Estimates for ideal, clean interfaces

Pm-3m ZrIr3(111) on Fm-3m DyH2(111) by ML-predicted r²SCAN+rVV10 → work of separation per unit area 2.96 J/m²
cubic LaTe (100) with a hexagonal Re (101̄1) overlayer by ML-predicted r²SCAN+rVV10 → work of separation per unit area 2.11 J/m²
hexagonal MoC (101̄0) with a bcc Cs (111) overlayer by ML-predicted r²SCAN+rVV10 → work of separation per unit area 0.99 J/m²
cubic BaZrO₃ (100) with a cubic ScAl₃ (100) overlayer by ML-predicted r²SCAN+rVV10 (remark: this method failed a lab check: work of separation) → work of separation per unit area 1.96 J/m²
fluorite-type DyH₂ (111) with a tetragonal Ti₂N (210) overlayer by ML-predicted r²SCAN+rVV10 → work of separation per unit area 1.96 J/m²
face-centered cubic Ag (111) with a cubic RuAl (100) overlayer by ML-predicted r²SCAN+rVV10 → work of separation per unit area 2.99 J/m²
monoclinic SrGa₄O₇ (001) with an orthorhombic Y₃Ge₄ (001) overlayer by ML-predicted r²SCAN+rVV10 (remark: this method failed a lab check: work of separation) → work of separation per unit area 1.64 J/m²
P63/mmc Cd(0001) on P6/mmm LaGa2(0001) by ML-predicted r²SCAN+rVV10 → work of separation per unit area 1.75 J/m²
Sc (0001)/TiO2-terminated cubic perovskite-type SrTiO₃ (001) interface by ML-predicted r²SCAN+rVV10 (remark: this method failed a lab check: a work of adhesion's change between two substrates) → interface separation energy 2.87 J/m²
trigonal MgBr₂ (0001) with a half-Heusler LiZnN (110) overlayer by ML-predicted r²SCAN+rVV10 → work of separation per unit area 0.3 J/m²
trigonal Ta₂C (101̄0) with a cubic Ir (110) overlayer by ML-predicted r²SCAN+rVV10 → work of separation per unit area 7.05 J/m²
orthorhombic SrHfO₃ (010) with a cubic CaS (100) overlayer by ML-predicted r²SCAN+rVV10 → work of separation per unit area 1.76 J/m²
Cmcm InI(111) on I-42d MgGeP2(110) by ML-predicted r²SCAN+rVV10 → work of separation per unit area 0.66 J/m²
CsCl-type SmRh (110) with a B2 ErMg (110) overlayer by ML-predicted r²SCAN+rVV10 → work of separation per unit area 2.53 J/m²
trigonal La₂O₂S (011̄1) with an orthorhombic Ba₃P₄ (010) overlayer by ML-predicted r²SCAN+rVV10 → work of separation per unit area 0.64 J/m²
P42/mnm RuO2(100) on P63/m Nb3Te4(10-10) by ML-predicted r²SCAN+rVV10 → work of separation per unit area 1.76 J/m²
monoclinic ScNbO₄ (010) with a hexagonal GaN (101̄0) overlayer by ML-predicted r²SCAN+rVV10 → work of separation per unit area 1.78 J/m²
P42/mnm IrO2(100) on Fm-3m YB12(110) by ML-predicted r²SCAN+rVV10 → work of separation per unit area 4.37 J/m²
hexagonal YGa₂ (101̄1) with a cubic CoSi (100) overlayer by ML-predicted r²SCAN+rVV10 → work of separation per unit area 2.42 J/m²
Fm-3m Pt(111) on Cmcm ZrSi(001) by ML-predicted r²SCAN+rVV10 → work of separation per unit area 4.72 J/m²
orthorhombic Li₂PdO₂ (001) with a cubic YPd₃ (100) overlayer by ML-predicted r²SCAN+rVV10 (remark: this method failed a lab check: work of separation) → work of separation per unit area 1.34 J/m²
ferroelectric orthorhombic HfO₂ (100) with a CsCl-type TbZn (100) overlayer by ML-predicted r²SCAN+rVV10 (remark: this method failed a lab check: work of separation) → work of separation per unit area 2.69 J/m²
La (001)/TiO2-terminated cubic perovskite-type BaTiO₃ (001) interface by ML-predicted r²SCAN+rVV10 (remark: this method failed a lab check: a work of adhesion's change between two substrates) → interface separation energy 2.54 J/m²
orthorhombic Ba₅Sb₄ (201) with a marcasite-type CuSe₂ (101) overlayer by ML-predicted r²SCAN+rVV10 (remark: this method failed a lab check: work of separation) → work of separation per unit area 1.23 J/m²